Neural-network predictions (not calculations)

We ran ML-r²SCAN+U on Ni2MnO4 [Cmmm] and found that its log moment slope with log volume is 0.3.
We ran ML-r2SCAN meta-GGA on Ti15Cr9Ru20 [Immm] and found that its log moment slope with log volume is 2.3.
We ran ML-r2SCAN meta-GGA on Mn5InZr2 [Amm2] and found that its log moment slope with log volume is 0.8.
When NbCoNiMg [Pmmm] is calculated with ML-r2SCAN meta-GGA, the log moment slope with log volume is 1.4.
We ran ML-r2SCAN meta-GGA on SrCu(IrO3)2 [C2/c] and found that its log moment slope with log volume is 0.4.
When Hf2Cr4I3 [P-62m] is calculated with ML-r2SCAN meta-GGA, the log moment slope with log volume is 0.6.
We ran ML-r2SCAN meta-GGA on ZrTi3Be3CuSi4 [P-4] and found that its log moment slope with log volume is 3.7.
When Ba2Al2FeNi18Rh [Pmmm] is calculated with ML-r2SCAN meta-GGA, the log moment slope with log volume is 0.7.
When TlMnZrCl7 [Cmcm] is calculated with ML-r²SCAN+U, the log moment slope with log volume is 0.0.
When Sr2Cr2OSe2F2 [I4/mmm] is calculated with ML-r2SCAN meta-GGA, the log moment slope with log volume is 0.2.
We ran ML-r2SCAN meta-GGA on Ba6Mn6Al5Ni27 [P4/mmm] and found that its log moment slope with log volume is 0.5.
When AgV2S4 [F-43m] is calculated with ML-r2SCAN meta-GGA, the log moment slope with log volume is 0.7.